# Estimates from a network trained on simulations for real and hypothetical materials

Compound & Space group & Theory & Result \\
\hline
monoclinic Tl$_2$NpF$_6$ & C2/c & ML-DFT (r2SCAN) & shear modulus 15.8 GPa \\
cubic Pd$_3$(AsO$_4$)$_2$(1 1 0) & P4$_3$32 & ML-DFT (r2SCAN) & surface energy 0.74 J/m2 \\